Rough figures, taken from calculations and perturbed at random

1. monoclinic hafnium(IV) oxide, nearest-neighbor Sn_Hf–La_Hf pair: approximate HSE06 (remark: the host may rearrange around La_Hf(+2)) binding energy for (La_Hf-Sn_Hf) (q = +2) formed from La_Hf (q = +2) + Sn_Hf (q = 0) (energy cost of separating the pair) 0.07 eV